Surrogate-model predictions for known or invented materials (not first-principles results).

Within ML-DFT-r2SCAN, Sr₂NdNbO₆ (P2₁/c, monoclinic) is found to have a hole effective mass m_h* of 5.2 m₀.
BaCaZnTe₃ (C2, monoclinic) was studied in ML-r2SCAN+rVV10, where its hole effective mass m_h* equals 0.62 m₀.